These calculated values have been blurred a little, so none is exact

1. polar orthorhombic HfO2, Si_Hf-Y_Hf complex: approximate HSE06 (remark: the host may rearrange around Si_Hf–Y_Hf(+1)) +1/0 level, VBM-referenced 0.87 eV